Machine-learning estimates, not calculations

Q: What does ML-estimated r2SCAN+rVV10 give for P21/m HfS3(001) on Fddd Sc2S3(001)?
A: The work of separation is 0.45 J/m².

Q: What does ML-estimated r2SCAN+rVV10 give for cubic GaP (110) covered by hexagonal RhTe (10-10) (remark: this method failed a lab check: work of separation)?
A: The work of separation is 1.5 J/m².

Q: What does ML-estimated r2SCAN+rVV10 give for orthorhombic LaScO3 (100) covered by tetragonal HgCdTe2 (100) [zincblende (110)]?
A: The work of separation is 0.49 J/m².

Q: What does ML-estimated r2SCAN+rVV10 give for I4/mcm W5Si3(110) on R-3 Mo3Te4(01-12)?
A: The work of separation is 1.76 J/m².